# Output of a DFT surrogate for known or invented materials (not calculations)

Q: What does ML-r2SCAN with HSE06 band edges give for N on O's site in Sn3O4 [P42/mbc] (in the growth that favours it most) (remark: further charges may be stable)?
A: The formation energy with Fermi level in mid gap is 1.44 eV.

Task: estimate the ML-r2SCAN+rVV10 result for Ca3GaH4N2F7 [Pnma].
Answer: electron effective mass 0.62 electron masses

Q: What does ML-HSE06 with spin–orbit coupling give for a Ge/SiSn (Sn content 6.25%) heterostructure, coherently strained to (001)-oriented Si0.5Ge0.5 (remark: this method failed a lab check)?
A: The hole barrier from the first layer into the second is 0.71 eV.

Task: estimate the ML model of the study of adsorption in HSE06+D4 (starting from r2SCAN's structures) result for the (100) surface of GaAl5O9 [C2/m].
Answer: adsorption energy of H2O by HSE06+D4 -0.75 eV

Q: What does ML-r2SCAN+rVV10 with HSE06 band edges give for InGaAs2 (100) [P-4m2] [zincblende (110)] covered by VH2 (110) [Fm-3m] (remark: this method failed a lab check)?
A: The electron barrier is 0.01 eV.

Task: estimate the ML-r2SCAN result for Hf8Ti4Si6N3 [I4/mmm].
Answer: bulk modulus 173 GPa

Q: What does ML-r2SCAN give for LaPtIn3 (0001) [P-3m1]?
A: The work function is 3.93 eV.

Task: estimate the ML-r2SCAN with HSE06 band edges result for a substitutional Te impurity at the Sb site in orthorhombic Sb2O3 [Pccn] (remark: further charges may be stable).
Answer: transition level above valence band (0/-1) 2.30 eV